Rough figures, taken from calculations and perturbed at random.

For Ti(0001) on top of ZnO(10−10) (remark: this method failed its lab check), the work of separation expected from approximate r2SCAN+rVV10 is about 3.68 J/m².
What does approximate HSE06 give for the energy relative to the main interface site (as an interstitial, in the interior of Si) of interstitial Br at the Si<sub>0.5</sub>Ge<sub>0.5</sub>/Si(001) interface (1.69×10¹⁴ atoms/cm²) (remark: the alloy is an ordered stand-in)? about 0.20 eV.
The table lists the approximate r2SCAN+rVV10 work of separation for Pd(100) (Fm-3m) on top of AcCl<sub>3</sub>(10-11) (P6<sub>3</sub>/m) (remark: this method failed a lab check: work of separation) as 0.60 J/m².
The approximate r²SCAN functional places the migration barrier (within the (1 0 0) plane) for Ar hopping between interstitial positions in monoclinic ZrO<sub>2</sub> (neutral charge state) at 2.64 eV.
The approximate r2SCAN (VASP, relaxed) value of the segregation energy from the bulk for the B-on-Si defect in atomic layer 4 (site 2, next to 4 Si atoms) of the Si/amorphous Hf<sub>0.50</sub>Si<sub>0.50</sub> junction, sample 1 is -0.49 eV.
If approximate HSE06 is used for Al on Zn's site next to P on Te's site in ZnTe (F-43m), the resulting binding energy (positive if they attract) (between neutral defects) is about 2.74 eV.
We consider the largely disordered Zr<sub>3</sub>Pt/amorphous Al<sub>2</sub>O<sub>3</sub> interface, with 4.5 O/nm² at the interface (remark: a learned potential made the glass; doubtful), for which the approximate r2SCAN with HSE06 band edges hole barrier is about 5.36 eV.
The approximate r²SCAN data give the unrelaxed work of separation for the IrNi/amorphous ZrO<sub>2</sub> interface (remark: a learned potential made the glass) as 2.10 J/m².
For reference, the approximate r²SCAN segregation energy (from the interior of Ge) for interstitial Br at the GaAs/Ge(110) interface (1.46×10¹⁴ atoms/cm²) (remark: another sort of site lies lower) is about -0.3 eV.
Within the approximate HSE06 approximation, the binding energy (positive if they attract) (between neutral defects) for F on O's site next to interstitial H in bixbyite In2O3 (Ia-3) takes the value about -0.48 eV.
Within approximate r²SCAN, the vacancy formation energy for migration of the Sn<sub>Au</sub>–V<sub>Au</sub> pair in fcc Au comes to 0.37 eV.
The value we adopt for the approximate HSE06 transition level above valence band (-1/-2) of the C vacancy neighboring the C vacancy in 4H-SiC is about 3.0 eV.
The approximate HSE06+SOC prediction for the hole barrier from the first layer into the second of the InSb<sub>0.125</sub>P<sub>0.875</sub>/Hg<sub>0.0625</sub>Cd<sub>0.9375</sub>S<sub>0.5</sub>Te<sub>0.5</sub> interface, coherently strained to (110)-oriented GaSb is about 0.50 eV.
Estimated partition energy (inside In0.25Ga0.75N less inside GaN) for As in place of N at the interface of In0.25Ga0.75N on GaN(0001) (2.85×10¹⁴ per cm²) (approximate r²SCAN): -0.20 eV.
Checked the approximate r2SCAN+rVV10 with HSE06 band edges conduction offset (film less substrate) for P-3m1 HfSe2(0001) on I-42d AgAlTe2(101) and got -0.99 eV.
